amorphous As66Sr34 oxide by ML-DFT (r2SCAN) (remark: a learned potential made the glass) → ΔE_form -2.3 eV atom⁻¹